Estimated by a model fitted to DFT

When Pnnm CuSe2(010) on R-3m BaGeF6(01-12) is calculated with ML-predicted r2SCAN+rVV10 (remark: this method failed a lab check: work of separation), the work of separation is 0.3 J/m².
When hexagonal La₁₀Si₈O₃(101̄0) deposited on CsCl-type ErMg(111) is calculated with ML-predicted r2SCAN+rVV10, the work of separation is 2.1 J/m².
We ran ML-predicted r2SCAN+rVV10 on hexagonal Tc(101̄0) deposited on orthorhombic Ba₂In₂O₅(100) (remark: this method failed a lab check: work of separation) and found that its work of separation is 2.6 J/m².
When orthorhombic Cu₃Sn(021) deposited on cubic Fe(110) is calculated with ML-predicted r2SCAN+rVV10, the work of separation is 3.1 J/m².
We ran ML-predicted r2SCAN+rVV10 on Fe(110) on Mo5Si3(101) (W5Si3 structure) (remark: this method has passed no lab check, and failed one on pairs that react) and found that its work of separation is 4.3 J/m².
When TiSi₂(001) [Fddd] deposited on orthorhombic PtSi(101) is calculated with ML-predicted r2SCAN+rVV10, the work of separation is 3.2 J/m².
When cubic LiZn(111) deposited on rhombohedral KPrS₂(0001) is calculated with ML-predicted r2SCAN+rVV10 (remark: this method failed a lab check: work of separation), the work of separation is 0.6 J/m².
We ran ML-predicted r2SCAN+rVV10 on Cmcm ZrGe2(010) on Pnnm RuP2(101) (remark: this method failed a lab check: work of separation) and found that its work of separation is 3.2 J/m².
When cubic perovskite RbGeI₃(110) deposited on tetragonal LaCuOSe(100) is calculated with ML-predicted r2SCAN+rVV10, the work of separation is 0.3 J/m².
When P63/m AcCl3(10-10) on P42/mnm SnO2(110) is calculated with ML-predicted r2SCAN+rVV10, the work of separation is 0.9 J/m².
When orthorhombic TaNi₃(001) deposited on body-centered cubic V(110) is calculated with ML-predicted r2SCAN+rVV10, the work of separation is 5.1 J/m².
When tetragonal PdHg(101) deposited on monoclinic InNbO₄(010) is calculated with ML-predicted r2SCAN+rVV10 (remark: this method failed a lab check: work of separation), the work of separation is 0.8 J/m².
When ferroelectric orthorhombic HfO₂(100) deposited on tetragonal Ca₄As₂O(001) is calculated with ML-predicted r2SCAN+rVV10, the work of separation is 0.9 J/m².
We ran ML-predicted r2SCAN+rVV10 on face-centered cubic Pt(110) deposited on trigonal Ta₂C(0001) and found that its work of separation is 6.2 J/m².
We ran ML-predicted r2SCAN+rVV10 on I4/mmm VNi3(001) on Pm-3m Cu3Au(100) and found that its work of separation is 4.2 J/m².
When CrB-type NiB(010) deposited on monoclinic TiO(201̄) is calculated with ML-predicted r2SCAN+rVV10, the work of separation is 3.3 J/m².
We ran ML-predicted r2SCAN+rVV10 on tetragonal CuAu(110) deposited on trigonal BaSb₂O₆(112̄0) (remark: this method failed a lab check: work of separation) and found that its work of separation is 1.2 J/m².
We ran ML-predicted r2SCAN+rVV10 on P63/mmc WS2(0001) on R-3m Ge4As2Te7(0001) and found that its work of separation is 0.3 J/m².
We ran ML-predicted r2SCAN+rVV10 on cotunnite-type BaH₂(001) deposited on wurtzite CuI(101̄0) and found that its work of separation is 1 J/m².
We ran ML-predicted r2SCAN+rVV10 on Pm-3m HoRh(110) on P42/mnm IrO2(110) and found that its work of separation is 4 J/m².
We ran ML-predicted r2SCAN+rVV10 on Fe(110) on TiSi2(010) (C54 structure) (remark: this method has passed no lab check, and failed one on pairs that react) and found that its work of separation is 4.1 J/m².
When tetragonal Pt₂Si(112) deposited on hexagonal close-packed Os(101̄0) is calculated with ML-predicted r2SCAN+rVV10, the work of separation is 4.1 J/m².
We ran ML-predicted r2SCAN+rVV10 on tetragonal MoSi₂(110) deposited on cubic LaSn₃(111) and found that its work of separation is 2 J/m².
When tetragonal Rb₂HgO₂(001) deposited on cubic antiperovskite Na₃OCl(100) is calculated with ML-predicted r2SCAN+rVV10, the work of separation is 0.4 J/m².
We ran ML-predicted r2SCAN+rVV10 on tetragonal TiAl(001) deposited on triclinic HfZrO₄(001) [baddeleyite (001)] (remark: this method failed a lab check: work of separation) and found that its work of separation is 2.9 J/m².
We ran ML-predicted r2SCAN+rVV10 on P21/m PbTi3O7(001) on C2221 Y3TaO7(110) and found that its work of separation is 2.1 J/m².
When CuPd(110) on HfSi2(111) (C49 structure) is calculated with ML-predicted r2SCAN+rVV10 (remark: this method has passed no lab check, and failed one on pairs that react), the work of separation is 3.7 J/m².
We ran ML-predicted r2SCAN+rVV10 on cubic LaMg(111) deposited on hexagonal Zr(101̄1) and found that its work of separation is 2.2 J/m².
We ran ML-predicted r2SCAN+rVV10 on full-Heusler Co₂FeAl(111) deposited on InSe(0001) [P6̄m2] (remark: this method failed a lab check: work of separation) and found that its work of separation is 1.4 J/m².
We ran ML-predicted r2SCAN+rVV10 on α-Ga(001) deposited on rhombohedral Bi₂Te₂S(0001) (remark: this method failed a lab check: work of separation) and found that its work of separation is 0.5 J/m².
When α-Al(100) deposited on body-centered cubic Mo(111) is calculated with ML-predicted r2SCAN+rVV10, the work of separation is 4.3 J/m².
When cubic Laves phase YNi₂(111) deposited on tetragonal CuAl₂(110) is calculated with ML-predicted r2SCAN+rVV10, the work of separation is 3.5 J/m².